Estimates for ideal, clean interfaces

formula  method  work of separation (WoS) [J m-2]
Pt2Si3 (0001) (P6_3/mmc)/Mo2C (101) (Pbcn)  ML-r2SCAN+rVV10  3.6
SrGa4 (103) (I4/mmm)/TiGe2 (010) (Fddd)  ML-r2SCAN+rVV10  1.6